Estimates, from a fitted model

ML-estimated elastic modulus [GPa]
Ca2P2ZnO8 is 84
SmReGe₄ (Cmmm, orthorhombic) is 169
Ni₂.₇₉₆₈As₀.₂₄₃₂Al₀.₈₈V₀.₀₈ is 206
Fe0.8Si0.2 is 211
K₄BaMo₃O₁₂ is 40.8
HfNSZr is 276
CaNa2Si2O6 is 100
FePtNi is 198